The numbers that follow are not calculations or measurements: all are machine-learned estimates of what the specified method would give. Some random noise has been added.

The ML-estimated r2SCAN result for the work of separation (relaxed separated slabs minus the joined interface, per unit area, with the impurity on its preferred side) of the Ru (0001)/X1 oxyorthosilicate-structured La2SiO5 (-101) stack with 2/3 ML of phosphorus between the layers (remark: not checked against measurements) is 0.44 J/m².
The ML-estimated r2SCAN+rVV10 number for the relaxed work of separation (impurity left on the energetically preferred surface) of an interface holding carbon at 0.16 monolayer coverage between Ag (111) and Al2O3 (0001) (corundum type) (remark: this method failed a lab check: a work of adhesion's change between two substrates) is 0.91 J/m².
Here the relaxed film-substrate work of separation for Sb (0001) bonded to fluorite-structured CoSi2 (110) with sulfur at a dose of 1.3e15 cm^-2 in between (remark: not checked against measurements) is given by ML-estimated r2SCAN as 0.0 J/m².
Within the ML-estimated r2SCAN+rVV10 approximation, the relaxed separation work (lower of the values for leaving the impurity on the film or on the substrate) for Fe (110) in contact with rock salt-structured HfC (001) across an interface containing 8.0e14 boron atoms per square centimetre (remark: this method has passed no lab check, and failed one on pairs that react) takes the value about 3.2 J/m².
For the relaxed work of separation for an interface holding a sheet density of 3.8e14 oxygen atoms per cm² between CuAu (101) and anti-CdI2-structured Nb2C (01-11) (remark: not checked against measurements), the ML-estimated r2SCAN value is about 1.01 J/m².
Question: For the interface between Y (0001) and α-MoB-structured MoB (112) containing hydrogen at an areal density of 7.8 nm^-2 (remark: this method has passed no lab check, and failed one on pairs that react), what is the work of separation in ML-estimated r2SCAN+rVV10? Answer: 3.5 J/m².
Modelling a film of In (101) on ZrO2 (001) (tetragonal zirconia type) with boron at a dose of 4.8e14 cm^-2 at the interface (remark: not checked against measurements) with ML-estimated r2SCAN, one finds that the film-substrate work of separation (including relaxation, with the impurity remaining on the surface where it is more stable) is 0.13 J/m².
Based on ML-estimated r2SCAN+rVV10, the interfacial work of separation (both surfaces relaxed, impurity retained by the one that binds it more strongly) for the Cu (111)/MoSi-terminated A15-structured Mo3Si (001) boundary decorated with hydrogen impurities at 1.1e15 cm⁻² (remark: this method has passed no lab check, and failed one on pairs that react) is estimated at 2.1 J/m².
The predicted relaxed film-substrate work of separation for the Cd (0001)/V-terminated cubic perovskite-structured SrVO3 (001) stack with a sheet density of 1.2e15 chlorine atoms per cm² between the layers (remark: this method has passed no lab check, and failed one on pairs that react), using ML-estimated r2SCAN+rVV10, is 1.23 J/m².
The ML-estimated r2SCAN functional places the work of adhesion (energy per area to part the interface into relaxed surfaces, leaving the impurity where the energy is lower) for Cr (110) deposited over chlorine at a dose of 4.8e14 cm^-2 on antifluorite-structured Na2O (111) (remark: not checked against measurements) at 0.1 J/m².
For the impurity-modified work of separation for Ag (111) deposited over oxygen at a coverage of 0.25 ML on rock salt-structured TiN (110) (remark: this method has passed no lab check, and failed one on pairs that react), the ML-estimated r2SCAN+rVV10 value is 1.0 J/m².
In this work, the work of separation for Rh (001) bonded to Ga2O3 (11-20) (corundum type) with nitrogen at an areal density of 6.5 nm^-2 in between (remark: this method failed a lab check: a work of adhesion's change between two substrates) at the ML-estimated r2SCAN+rVV10 level is 0.3 J/m².
The short answer is that the ML-estimated r2SCAN+rVV10 impurity-modified work of separation for the interface between W (110) and rhombohedral trifluoride-structured AlF3 (01-12) containing boron at 0.30 monolayer coverage (remark: this method failed a lab check: a work of adhesion's change between two substrates) is about 0.6 J/m².
We consider Al2O3 (11-20) (corundum type) coated with Cu (001), with an amount of chromium equivalent to 0.18 ML at the boundary (remark: not checked against measurements), for which the ML-estimated r2SCAN interfacial work of separation (both surfaces relaxed, impurity retained by the one that binds it more strongly) is 0.8 J/m².
The separation energy per unit area (after relaxation, impurity kept on the side that minimizes the energy) for a film of Ga (010) on fluorite-structured ThO2 (110) with 5.4e14 atoms/cm² of manganese at the interface (remark: this method failed a lab check: a work of adhesion's change between two substrates), according to ML-estimated r2SCAN+rVV10, is 0.8 J/m².
For the Ru (0001)/rutile-structured RuO2 (110) boundary decorated with an amount of nitrogen equivalent to 0.40 ML (remark: this method has passed no lab check, and failed one on pairs that react), we find the ML-estimated r2SCAN+rVV10 relaxed film-substrate work of separation to be 1.8 J/m².
For the relaxed work of separation (cost per unit area of detaching the film, with the impurity on the more favourable face) for In (101) on rock salt-structured VC (001) with 0.44 ML of magnesium trapped beneath the film (remark: this method has passed no lab check, and failed one on pairs that react), the ML-estimated r2SCAN+rVV10 value is about 1.67 J/m².
Estimated work of separation after relaxation for Ce (001) in contact with anti-CdI2-structured Ta2C (01-11) across an interface containing 3.8 atoms of fluorine per square nanometre (remark: this method has passed no lab check, and failed one on pairs that react) (ML-estimated r2SCAN+rVV10): 3.0 J/m².
